Estimates for ideal, clean interfaces

At the ML-r2SCAN+rVV10 level, hexagonal WC(10$\bar{1}$1) deposited on cubic CoSi(111) shows an ideal work of separation of 4.41 J/m².

According to ML-r2SCAN+rVV10, cubic BaNbO$_3$(111) deposited on rhombohedral CaPdF$_6$(11$\bar{2}$0) (remark: this method failed a lab check: work of separation) has an ideal work of separation of 5.08 J/m².

According to ML-r2SCAN+rVV10, CuZn(110) bonded to LiNbO$_3$(11$\bar{2}$0) (remark: this method failed a lab check: a work of adhesion's change between two substrates) has an ideal work of separation of 0.74 J/m².

At the ML-r2SCAN+rVV10 level, cubic Fe(100) deposited on CsCl-type TbMg(110) shows an ideal work of separation of 2.57 J/m².

At the ML-r2SCAN+rVV10 level, C2 Ni5Ge3(110) on C2/m Ga2O3(100) (remark: this method failed a lab check: work of separation) shows an ideal work of separation of 0.9 J/m².

At the ML-r2SCAN+rVV10 level, Pnma PdGe(101) on P63/mmc SrCuAs(0001) (remark: this method failed a lab check: work of separation) shows an ideal work of separation of 1.18 J/m².

According to ML-r2SCAN+rVV10, inverse perovskite Ti$_3$InN(100) deposited on tetragonal Ti$_4$O$_5$(001) has an ideal work of separation of 3.01 J/m².

According to ML-r2SCAN+rVV10, hexagonal MgB$_2$(10$\bar{1}$1) deposited on CsCl-type TiRe(111) has an ideal work of separation of 3.87 J/m².

At the ML-r2SCAN+rVV10 level, fcc Cu(111) deposited on tetragonal Sr$_4$P$_2$O(001) (remark: this method failed a lab check: work of separation) shows an ideal work of separation of 1.21 J/m².

According to ML-r2SCAN+rVV10, Zr(0001) on HfC(110) (rock salt structure) (remark: this method has passed no lab check, and failed one on pairs that react) has an ideal work of separation of 4.78 J/m².

At the ML-r2SCAN+rVV10 level, tetragonal BaNb$_7$O$_9$(001) deposited on hexagonal AgCoO$_2$(0001) (remark: this method failed a lab check: work of separation) shows an ideal work of separation of 0.98 J/m².

According to ML-r2SCAN+rVV10, P63/mmc Zr(10-10) on Cmcm TiSi2(001) has an ideal work of separation of 3.61 J/m².

At the ML-r2SCAN+rVV10 level, P63/mmc Zn(10-10) on Im-3m Li(100) shows an ideal work of separation of 1.37 J/m².

According to ML-r2SCAN+rVV10, Y(0001) bonded to IrSi(011) (remark: this method has passed no lab check, and failed one on pairs that react) has an ideal work of separation of 3.89 J/m².

According to ML-r2SCAN+rVV10, rutile-type IrO$_2$(101) deposited on hexagonal TaB$_2$(0001) has an ideal work of separation of 5.62 J/m².

At the ML-r2SCAN+rVV10 level, cubic MgSe$_2$(110) deposited on zinc-blende BN(110) shows an ideal work of separation of 0.58 J/m².

According to ML-r2SCAN+rVV10, tetragonal TaO$_2$(101) deposited on cubic ScAl$_3$(111) has an ideal work of separation of 2.29 J/m².

At the ML-r2SCAN+rVV10 level, tetragonal Sr$_2$TiO$_4$(001) deposited on chalcopyrite CaGeN$_2$(001) shows an ideal work of separation of 1.76 J/m².

At the ML-r2SCAN+rVV10 level, Cr(110) bonded to Si-terminated Mo$_5$Si$_3$(110) (remark: this method has passed no lab check, and failed one on pairs that react) shows an ideal work of separation of 3.86 J/m².

At the ML-r2SCAN+rVV10 level, Sr(001) bonded to B-terminated VB$_2$(0001) (remark: this method has passed no lab check, and failed one on pairs that react) shows an ideal work of separation of 2.61 J/m².

According to ML-r2SCAN+rVV10, Cu3Au-type NbIr$_3$(100) deposited on cubic LaMg(100) has an ideal work of separation of 4.27 J/m².

According to ML-r2SCAN+rVV10, tetragonal TiSb$_2$(110) deposited on orthorhombic FeAl$_6$(001) has an ideal work of separation of 2.05 J/m².

At the ML-r2SCAN+rVV10 level, hexagonal Nb$_3$Se$_4$(10$\bar{1}$0) deposited on tetragonal MoSi$_2$(101) shows an ideal work of separation of 1.63 J/m².

At the ML-r2SCAN+rVV10 level, anti-ThCr2Si2-type La$_2$BiO$_2$(101) deposited on tetragonal WSi$_2$(101) shows an ideal work of separation of 1.42 J/m².